Read every value below as a machine-learned estimate of what the stated method would give, not as a calculation or measurement. Some random noise has been added.

For reference, the estimated HSE06 pair dissociation energy (energy needed to split the neutral pair into isolated neutral defects) for the H_i defect as a nearest neighbour of an interstitial Li atom in ZnTe (F-43m) is 1.2 eV.
Estimated pair binding energy (energy of the isolated neutral defects minus that of the neutral pair) for the As_C substitutional defect immediately neighbouring one Pt atom in an interstitial position in 4H-SiC (estimated HSE06): 1.7 eV.
Note that the estimated HSE06 binding energy (drop in energy from two distant neutral defects to one neutral pair) for Mg occupying one Hf site in the first coordination shell of interstitial Pd in polar orthorhombic HfO2 is 5.7 eV.
For a defect pair in Sc2O3 with H at an interstitial site next to O at an interstitial site, the binding energy (separated minus paired, all defects neutral) expected from estimated HSE06 is 3.7 eV.
